Within ML-G0W0 with spin-orbit coupling, tetragonal Si2S3Br2 [P-4, tetragonal] is found to have an estimated electronic band gap of 5.66 eV.

Within ML-r²SCAN on a learned potential's paths, O_i diffusion in tetragonal Sr3In2O6 [I4/mmm, tetragonal] (ion charge: -2, path: the easiest) is found to have a migration energy of 0.88 eV.

Within ML-HSE06+SOC, the In0.0625Ga0.9375As0.1875P0.8125/In0.8125Al0.125Ga0.0625As0.875Sb0.125 heterojunction grown on AlAs0.5P0.5(001) (remark: this method failed a lab check) is found to have a conduction band offset (In0.8125Al0.125Ga0.0625As0.875Sb0.125 relative to In0.0625Ga0.9375As0.1875P0.8125) of -0.69 eV.

Within ML-r2SCAN, Y0.48Ga0.41Ta0.11O1.29N0.21 glass (remark: a learned potential made the glass) is found to have an energy of formation per atom of -2.76 eV/atom.

Within an ML model of the study of adsorption in HSE06 (starting from r²SCAN's structures), the (001) surface of WIrZn [P4/nmm] is found to have an energy of chlorine adsorption with the Heyd–Scuseria–Ernzerhof (HSE06) functional of -1.32 eV.

F on O's site in SrLa2Al2O7 [I4/mmm] was studied in ML-HSE06 (remark: further charges may be stable), where its (+1/0) CTL above the VBM equals 4.39 eV.

rhombohedral MnNiAl2 [R-3m, rhombohedral] was studied in ML-r2SCAN, where its ħω_p equals 4.47 eV.

S51Ge31Se18 glass was studied in ML-r²SCAN+rVV10 (remark: a learned potential made the glass), where its density (d) equals 3.01 g cm⁻³.

Within ML-r²SCAN+rVV10, ZnO-SiO2-Ga2O3-In2O3 glass (molar ratio 54:31:10.3:4.6) (remark: a learned potential made the glass) is found to have an E-modulus of 87 GPa.

A native oxygen interstitial (O_i) in orthorhombic sodium yttrium orthosilicate (NaYSiO4) [Pnma, orthorhombic] was studied in ML-HSE06 (remark: further charges may be stable), where its (+1/0) CTL above the VBM equals 1.01 eV.

Within ML-r2SCAN, non-crystalline Fe72Hf16Cr12 (remark: a learned potential made the glass; the modulus is about 15% above a fully relaxed glass's) is found to have an E-modulus of 125 GPa.

A neutral vacant sulfur site (Vac_S) in monoclinic LuTi2S2 [Cm, monoclinic] (S-rich conditions) was studied in ML-r2SCAN, where its formation energy E_f equals 4.55 eV.

A neutral Ga vacancy in Mg2Ir3Ga2 [R-3m] (Ga-rich) was studied in ML-r2SCAN, where its formation energy E_f equals 2.53 eV.

rhombohedral Rb2Mo(IO3)6 [R-3, rhombohedral] was studied in ML-HSE06, where its estimated electronic band gap equals 2.27 eV.

Within ML-r²SCAN+rVV10 with HSE06 band edges, the Ba2TiSi2O8 (100)/cubic PbTiO3 (100) heterojunction is found to have a valence band offset (Ba2TiSi2O8 relative to PbTiO3) of -1.84 eV.

cubic dicalcium silicide (temp. 300 K) was studied in ML-r2SCAN, where its lattice contribution to thermal conductivity in the isotopically pure limit equals 8.9 W/mK.